Predictions of a model fitted to DFT (not first-principles results):

formula	method	remark	hole barrier from the first layer into the second [eV]
AlGaP (Al content 87.5%)–InGaAs (In content 87.5%) heterointerface, pseudomorphic on GaAs(001)	ML-HSE06 + SOC	this method failed a lab check	-1.1
GaAsSb (Sb content 93.75%)–InAlAs (In content 93.75%) heterointerface, pseudomorphic on GaSb(001)	ML-HSE06 + SOC	this method failed a lab check	0.6
In0.8125Al0.1875P0.875Sb0.125–In0.6875Al0.3125As0.1875P0.8125 heterointerface, pseudomorphic on InP(001)	ML-HSE06 + SOC	this method failed a lab check	0.2
ZnTe/Mg0.375Zn0.625O on Mg0.125Zn0.875O(10−10)	ML-HSE06 + SOC	this method failed a lab check	1.6